# Estimates from a network trained on simulations for possibly hypothetical materials (not first-principles results)

Crystal, Symmetry, System, Method, Result
KNaMnO2, I4/mmm, at 300 K, ML-r2SCAN+U, median speed (heat carriers) 2.45 km/s
LiMnSb3C3N6, "Fmmm, #69", -, ML-r²SCAN, largest spin moment within a sphere 3.95 μB
Cs6O2ClBr, "P4/mmm, #123", -, ML-r2SCAN+rVV10, formation energy with spin-orbit coupling -1.59 eV/atom
barium hexafluorophosphate, "Pmm2, #25", -, ML-HSE06, reflectance below the gap 0.0247
SrFe2(AsO4)2, "P-1, #2", -, ML-r2SCAN+U, vibrational free energy (200 K) 54.8 meV/atom
TiAg4Al5, P4/mmm, -, ML-r²SCAN, permittivity at 633 nm (ε2) 25.9
CoSi9Al2, "P4/mmm, #123", -, ML-r²SCAN, rms Fermi velocity 5.62 ×10⁵ m/s
P3O7F, Cm, -, ML-r²SCAN, electron polaron mass 0.90 m_e
Cs2Ag2HfS4, "C222, #21", -, ML-DD-r2SCANH with spin-orbit coupling, excess of the least direct gap over the band gap by DD-r2SCANH 0.405 eV
Cr2NiRh5, I4/mmm, -, ML-r²SCAN, log moment slope with log volume 1.78
CuNi(SO4)2, "P21/c, #14", for T = 300 K, ML-r²SCAN, four phonon percent of heat carrying phonons scattering 13.1
C2H3TlS3, "P21/c, #14", -, ML-r2SCAN+rVV10, transverse sound speed 1.31 km/s